NaYMgMoO6 (P21) by ML-r2SCAN -> largest longitudinal piezoelectric modulus d 5.8 pC/N
cubic KNa₂SbSe₃ (P2₁3, No. 198) by ML-r2SCAN+rVV10 and r2SCAN -> largest longitudinal piezoelectric modulus d 2.8 pC/N
orthorhombic Ga₂Se₂S (Imm2, No. 44) by ML-r2SCAN+rVV10 and r2SCAN -> largest longitudinal piezoelectric modulus d 4.0 pC/N
monoclinic Ag₂BeGeS₄ (Pc, No. 7) by ML-r2SCAN+rVV10 and r2SCAN -> largest longitudinal piezoelectric modulus d 4.9 pC/N
rhombohedral YSbNi₂O₆ (R3, No. 146) by ML-r2SCAN+U and HSE06 -> largest longitudinal piezoelectric modulus d 5.4 pC/N
hexagonal GeMoO₄ (P6̄m2, No. 187) by ML-r2SCAN+rVV10 and r2SCAN -> largest longitudinal piezoelectric modulus d 0.8 pC/N
tetragonal ordered Ga₀.₇₅Al₀.₂₅P (I4̄2m, No. 121) by ML-r2SCAN -> largest longitudinal piezoelectric modulus d 0.8 pC/N
trigonal ordered HfZn₀.₈₇₅Cd₀.₁₂₅N₂ (P3m1, No. 156) by ML-r2SCAN -> largest longitudinal piezoelectric modulus d 6.3 pC/N
Sc3VSn3P2O18 (P1) by ML-r2SCAN+U and HSE06 -> largest longitudinal piezoelectric modulus d 7.0 pC/N
cubic Na₆AsP₄IO₁₅ (F4̄3m, No. 216) by ML-r2SCAN and HSE06 -> largest longitudinal piezoelectric modulus d 11.0 pC/N
tetragonal ScTaNbO₆ (P4₂nm, No. 102) by ML-r2SCAN and HSE06 -> largest longitudinal piezoelectric modulus d 1.1 pC/N
KGdMgWO6 (P21) by ML-r2SCAN and HSE06 -> largest longitudinal piezoelectric modulus d 3.3 pC/N
Al7S10 (R32) by ML-r2SCAN -> largest longitudinal piezoelectric modulus d 2.1 pC/N
triclinic Sb₉VO₂₀ (P1, No. 1) by ML-r2SCAN+U and HSE06 -> largest longitudinal piezoelectric modulus d 9.2 pC/N
Cd3BeSe4 (I-42m) by ML-r2SCAN -> largest longitudinal piezoelectric modulus d 3.2 pC/N
trigonal CaPtSeO₆ (P312, No. 149) by ML-r2SCAN -> largest longitudinal piezoelectric modulus d 1.9 pC/N
tetragonal LiCa₄Si₄N₈F (P4nc, No. 104) by ML-r2SCAN -> largest longitudinal piezoelectric modulus d 1.3 pC/N
trigonal ZnGeSeO₆ (P312, No. 149) by ML-r2SCAN -> largest longitudinal piezoelectric modulus d 0.6 pC/N
rhombohedral Lu₂NiGaO₆ (R3, No. 146) by ML-r2SCAN+U and HSE06 -> largest longitudinal piezoelectric modulus d 12.1 pC/N
BaYMo2O8 (I-4) by ML-r2SCAN+U and HSE06 -> largest longitudinal piezoelectric modulus d 6.5 pC/N
tetragonal ordered Sr₀.₅Ca₁.₅SnO₄ (P4mm, No. 99) by ML-r2SCAN+U and HSE06 -> largest longitudinal piezoelectric modulus d 6.1 pC/N
rhombohedral Ga₂Hg₆Te₄Se₇ (R3m, No. 160) by ML-r2SCAN+rVV10 and r2SCAN -> largest longitudinal piezoelectric modulus d 9.9 pC/N
hexagonal YScO₃ (P6₃cm, No. 185) by ML-r2SCAN -> largest longitudinal piezoelectric modulus d 1.4 pC/N
monoclinic AgCaMnGaO₅ (C2, No. 5) by ML-r2SCAN+U and HSE06 -> largest longitudinal piezoelectric modulus d 3.2 pC/N